Machine-learning estimates, not calculations

## CuS2 (100) (Pa-3) deposited on Rb2O (111) (Fm-3m)
ML-r2SCAN+rVV10 results
remark: this method failed a lab check: work of separation
separation work: 0.6 J m⁻²

## NbRh3 (110) (Pm-3m) deposited on Cu (111) (Fm-3m)
ML-r2SCAN+rVV10 results
separation work: 3.6 J m⁻²

## TiC (100) (Fm-3m) deposited on MnSb (10-10) (P6_3/mmc)
ML-r2SCAN+rVV10 results
separation work: 1.3 J m⁻²

## Ta2Si (112) (I4/mcm) deposited on YNi2 (111) (Fd-3m)
ML-r2SCAN+rVV10 results
separation work: 4.4 J m⁻²

## NaTlO2 (10-14) (R-3m) deposited on CdAs2O6 (10-10) (P-31m)
ML-r2SCAN+rVV10 results
separation work: 1 J m⁻²

## TaS2 (0001) (P6_3/mmc) deposited on Ag3Sn (001) (Pmmn)
ML-r2SCAN+rVV10 results
separation work: 0.9 J m⁻²

## Ce (001)/Hf-terminated SrHfO3 (010) (orthorhombic perovskite structure) interface
ML-r2SCAN+rVV10 results
remark: this method failed a lab check: a work of adhesion's change between two substrates
ideal work of separation (W_sep): 1.7 J m⁻²

## Pt (110) (Fm-3m) deposited on Na3OCl (110) (Pm-3m)
ML-r2SCAN+rVV10 results
remark: this method failed a lab check: work of separation
separation work: 1.3 J m⁻²

## Pt (111)/TiSi (210) (FeB structure) interface
ML-r2SCAN+rVV10 results
remark: this method has passed no lab check, and failed one on pairs that react
ideal work of separation (W_sep): 4.3 J m⁻²

## NbGa3 (101) (I4/mmm) deposited on Ti5Si3 (0001) (P6_3/mcm)
ML-r2SCAN+rVV10 results
separation work: 3.4 J m⁻²

## MoGe2 (001) (Pnma) deposited on Sn (100) (I4_1/amd)
ML-r2SCAN+rVV10 results
separation work: 2.2 J m⁻²

## R-3 ZnSnF6(01-12) on P-3m1 Cs2PtC2(10-10)
ML-r2SCAN+rVV10 results
separation work: 0.7 J m⁻²

## Nb3B4 (001) (Immm) deposited on InPS4 (100) (I-4)
ML-r2SCAN+rVV10 results
remark: this method failed a lab check: work of separation
separation work: 2.1 J m⁻²

## BaMg2Sb2 (0001) (P-3m1) deposited on ZnSiN2 (100) (Pna2_1)
ML-r2SCAN+rVV10 results
separation work: 1.4 J m⁻²

## WC (11-20) (P-6m2) deposited on SrCl2 (110) (Fm-3m)
ML-r2SCAN+rVV10 results
remark: this method failed a lab check: work of separation
separation work: 1.1 J m⁻²

## AgCuS (010) (Cmcm) deposited on As2S3 (010) (P2_1/c)
ML-r2SCAN+rVV10 results
separation work: 0.3 J m⁻²

## BiInO3 (100) (Pna2_1) deposited on SrTiO3 (100) (Pm-3m)
ML-r2SCAN+rVV10 results
separation work: 1.3 J m⁻²

## Pm-3m LiTl(110) on F-43m GaN(110)
ML-r2SCAN+rVV10 results
remark: this method failed a lab check: work of separation
separation work: 1.4 J m⁻²

## Ag (111) (Fm-3m) deposited on CrSBr (001) (Pmmn)
ML-r2SCAN+rVV10 results
remark: this method failed a lab check: work of separation
separation work: 0.4 J m⁻²

## Mo (110) (Im-3m) deposited on NiMnSb (110) (F-43m)
ML-r2SCAN+rVV10 results
separation work: 3.5 J m⁻²

## Pm-3m VIr3(110) on I41/amd TiO2(112)
ML-r2SCAN+rVV10 results
remark: this method failed a lab check: work of separation
separation work: 1.9 J m⁻²

## Pt(001) on HfSiO4(101) (zircon structure)
ML-r2SCAN+rVV10 results
remark: this method failed a lab check: a work of adhesion's change between two substrates
ideal work of separation (W_sep): 1.5 J m⁻²

## MoB2 (01-12) (R-3m) deposited on Nb2Se (100) (C2/m)
ML-r2SCAN+rVV10 results
separation work: 2.8 J m⁻²

## Ag2F (10-10) (P-3m1) deposited on NaScO2 (10-14) (R-3m)
ML-r2SCAN+rVV10 results
remark: this method failed a lab check: work of separation
separation work: 0.9 J m⁻²

## P-3m1 Co2AlSi2(11-20) on P-4m2 AlGaAs2(100) [zincblende (110)]
ML-r2SCAN+rVV10 results
remark: this method failed a lab check: work of separation
separation work: 1.6 J m⁻²

## P42/mnm GeO2(100) on P-3m1 BaMg2As2(10-11)
ML-r2SCAN+rVV10 results
separation work: 0.7 J m⁻²

## Mo (110) (Im-3m) deposited on RbTbS2 (10-14) (R-3m)
ML-r2SCAN+rVV10 results
remark: this method failed a lab check: work of separation
separation work: 1.6 J m⁻²

## Be (0001)/TiN (001) (rock salt structure) interface
ML-r2SCAN+rVV10 results
remark: this method has passed no lab check, and failed one on pairs that react
ideal work of separation (W_sep): 1.7 J m⁻²

## CoAl(110) on WO3(001) (monoclinic tungsten trioxide structure)
ML-r2SCAN+rVV10 results
remark: this method failed a lab check: a work of adhesion's change between two substrates
ideal work of separation (W_sep): 1.3 J m⁻²

## LaZn5 (0001) (P6/mmm) deposited on Au (111) (Fm-3m)
ML-r2SCAN+rVV10 results
separation work: 2.8 J m⁻²

## Hf (0001) (P6_3/mmc) deposited on Ho (0001) (P6_3/mmc)
ML-r2SCAN+rVV10 results
separation work: 3 J m⁻²

## Mo2N (001) (I4_1/amd) deposited on WC (10-10) (P-6m2)
ML-r2SCAN+rVV10 results
separation work: 4.2 J m⁻²